crystal & symmetry & method & predicted E_gap [eV] \\
\hline
monoclinic C10Cl14F3NO3S & P21, #4 & ML-DFT-HSE06 & 4.51 \\